Approximate values from a learned model for real and hypothetical materials

Task: estimate the ML-r2SCAN+rVV10 with HSE06 band edges result for Rh(001) on BP(110).
Answer: Schottky barrier Φn 1.52 eV

Q: What does ML-r2SCAN with HSE06 band edges give for the Ca_{i} defect in ordered Ba0.5Ca0.5O (Cmcm) (remark: further charges may be stable)?
A: The charge-state transition level (+/0) referenced to the VBM is 4.17 eV.

Task: estimate the ML-r²SCAN result for Zn2SrTeO6 (R3).
Answer: average electron effective mass 0.34 mₑ

Q: What does ML-r2SCAN+rVV10 give for hexagonal V2AlC(0001)/cubic KMnF3(111) (remark: this method failed a lab check)?
A: The interface separation energy is 1.83 J m-2.

Task: estimate the ML-HSE result for the N_{S} defect in zinc monosulfide (P63mc) (remark: further charges may be stable).
Answer: acceptor ionization energy (0/−) 0.42 eV

Task: estimate the ML-HSE result for LiBi2O5B (Pbam) (remark: without LO-TO splitting).
Answer: highest Γ-point phonon frequency 1422 cm-1

Q: What does ML-r2SCAN with hybrid band edges give for a-Ta0.6Y0.4O2.1 on Ge (remark: a learned potential made the glass; this method failed a lab check)?
A: The conduction band offset (CBO, barrier for electrons) is 2.13 eV.

Q: What does ML-HSE give for C10H16F5Cu3N4S2 (C2/c)?
A: The estimated Eg is 3.52 eV.

Task: estimate the ML-HSE result for CrK3O3F3 (R3).
Answer: estimated Eg 4.22 eV

Task: estimate the ML model of a dielectric-dependent hybrid + spin-orbit coupling result for the SrSnO3/Na0.5Ag0.5Nb0.25Sb0.75O3 heterojunction grown on BiSc0.25In0.75O3(001) (remark: this method failed a lab check).
Answer: conduction-band offset (Na0.5Ag0.5Nb0.25Sb0.75O3 minus SrSnO3) -0.88 eV

Q: What does ML-HSE give for the bismuth sulphide (201) surface (Pnma) (from the bulk band edges)?
A: The ionization potential (IP) is 6.10 eV.

Task: estimate the ML-r2SCAN+rVV10 result for amorphous Mo94Si6 oxide (remark: a learned potential made the glass).
Answer: formation energy -2.26 eV atom⁻¹